Cr-Co compound CrCo7 [Fm-3m] / ML-DFT-r2SCAN / perceptual lightness L*: 85